At the ML-r²SCAN+U level, triclinic Mg23Zn6FeO30 [P1] shows a rigidity modulus of 107 GPa.

According to ML-r2SCAN, triclinic Ca2TiSnSi2O10 [P-1] has a rigidity modulus of 67 GPa.

According to ML-r²SCAN+rVV10, hexagonal La5MnBi4Te5As4 [P-6m2] has a rigidity modulus of 25 GPa.

At the ML-r2SCAN level, tetragonal Rh2Ag [I4/mmm] shows a rigidity modulus of 84 GPa.

At the ML-r2SCAN level, tetragonal La4Cu4SiGe3NO3 [P4/nmm] shows a rigidity modulus of 57 GPa.

At the ML-LDA level, orthorhombic Re2N [Fddd] shows a rigidity modulus of 212 GPa.

According to ML-r²SCAN+U, MnH2CAsO6 [C2/m] has a rigidity modulus of 22 GPa.

At the ML-r2SCAN level, orthorhombic HfAg [Cmcm] shows a rigidity modulus of 40 GPa.

At the ML-r2SCAN level, CaPdSn [Pnma] shows a rigidity modulus of 27 GPa.

According to ML-r2SCAN, orthorhombic LuCoSi [Pnma] has a rigidity modulus of 78 GPa.

At the ML-r2SCAN level, Ag4CdAl3 [I4/mmm] shows a rigidity modulus of 26 GPa.

At the ML-r2SCAN level, hexagonal TaHfGaC [P63mc] shows a rigidity modulus of 121 GPa.

According to ML-r2SCAN, Y4AsSe3 [P2] has a rigidity modulus of 46 GPa.

At the ML-r2SCAN level, LaPdCd [P-62m] shows a rigidity modulus of 23 GPa.

According to ML-r2SCAN, triclinic Mn3(HSeO4)(SeO4) [P1] has a rigidity modulus of 21 GPa.

According to ML-r²SCAN+rVV10, monoclinic La3Pd4Ga7 [C2/m] has a rigidity modulus of 32 GPa.